Values estimated by a neural network (not first-principles results).

ML-r2SCAN+U run on CoSiCl6 (R-3) finished: maximum longitudinal phonon frequency at the Gamma point = 507 cm⁻¹
ML-r²SCAN run on Sr5Sn2As (I4/mcm) finished: wavelength at the reflectance minimum = 544 nm
ML-r2SCAN+U shifted to the HSE06 gap run on Sr3Y6Sn2O16 (Pm) finished: absorption threshold for vertical transitions at α = 1 μm⁻¹ = 5.36 eV
ML-r2SCAN+rVV10 run on amorphous Ge0.22Sb0.24Te0.15S0.39 (remark: a learned potential made the glass) finished: mean coordination number ⟨r⟩ = 2.7
ML-r²SCAN run on Cs3BiV2O8 (P-3m1) finished: effective mass of electrons in the (001) plane = 2.9 m₀
ML-r2SCAN+rVV10 run on BeO(10-10) on top of Ta5N6(10-10) finished: shortest nearest-neighbor distance across the interface = 1.82 Å
ML-r2SCAN+rVV10 run on PdSnO3 (R-3) finished: basal-plane hole effective mass = 5.2 m₀
ML-r2SCAN+U run on CsPdScO4 (C2/m) finished: hydrostatic pressure coefficient of the energy gap = 16 meV/GPa
ML-r²SCAN run on Y3Pd8Ga (R3m) finished: reflectivity at the dip wavelength = 52.6 %
ML-r²SCAN run on Ca2V2O7 (C2/m) finished: F_vib including zero-point energy at 1000 K = -218 meV/atom
ML-r²SCAN run on SrAgAu4 (Immm) finished: σ_abs/V for a small spherical nanoparticle in water at λ = 400–700 nm = 28.9 μm²/μm³
ML-r2SCAN+rVV10 run on Si3Ag4BiTe4S12 (Pmma) finished: absorptive part of the interband relative permittivity at 0.5 eV = 2.78
ML-r²SCAN run on KBAsO4F (I-4c2) finished: magnitude of the hydrostatic piezoelectric strain constant = 0.03 pC/N
ML-r²SCAN run on Cs3InGa8 (I-4m2) finished: Fröhlich coupling constant α for electrons = 0.145
ML-r2SCAN + SOC run on Pu3Cu3Sn2F22 (P-1) finished: CB spin splitting = 0.0 meV
ML-r²SCAN run on SnAgSc5 (Imma) finished: reflectance at a wavelength of 450 nm = 44.0 %
ML-r²SCAN run on DyBi2O4I (C2/c) finished: Fröhlich coupling constant α for electrons = 1.35
ML-r2SCAN+rVV10 run on Ag4ZrS4 (I-42m) finished: arithmetic mean of the phonon frequencies = 159 cm⁻¹
ML-r2SCAN+rVV10 run on Mg4Sb2Te (I-42d), at 300 K finished: median MFP of heat-carrying phonons = 45 nm
ML-r²SCAN run on ScGaGe (Cmmm) finished: absorptive part of the interband relative permittivity at 5 eV = 9.6
ML-r²SCAN run on Ba3Sr4Ca5 (P-1) finished: plasma frequency along the direction where it is lowest = 1.30 eV
ML-r²SCAN run on Sc3V15IrC13 (Pm-3m) finished: Debye characteristic temperature = 744 K
ML-r²SCAN run on VFe8B2 (C2/m) finished: absorptive part of the interband relative permittivity at 0.75 eV = 56
ML-r2SCAN and r2SCAN+rVV10 run on HfHPO4 (P21/c) finished: reflectance R (hν < E_g) = 0.086
ML-r2SCAN with HSE06 band edges run on Na2CdSiSe4 (Pc), magnesium atom occupying a sodium lattice site (MgNa), in the growth that favours it most (remark: further charges may be stable) finished: E_form at the VBM (q = +1) = -1.32 eV
ML-r²SCAN run on CuAu2SbTe4 (I-42m) finished: resistivity–mean free path product along the best axis = 36.2 ×10⁻¹⁶ Ω m²
ML-r²SCAN run on Sr3Mg3Ga9Pt (I4/mmm) finished: elastic stiffness C11 = 96 GPa
ML-r²SCAN run on Bi15ScO24 (P21) finished: maximum longitudinal phonon frequency at the Gamma point = 693 cm⁻¹
ML-r²SCAN run on Os8Al (P2/c) finished: magnetic moment per atom = 0.000 μB/atom
ML-r2SCAN with HSE06 band edges run on AlGaN2(0001) covered by MgY (remark: this method failed a lab check) finished: Schottky barrier Φ_p = 3.05 eV
ML-r²SCAN run on NaLaO2 (R-3m) finished: maximum longitudinal phonon frequency at the Gamma point = 513 cm⁻¹
ML-r²SCAN run on KZnSe (P63/mmc) finished: Poisson's ratio (μ) = 0.251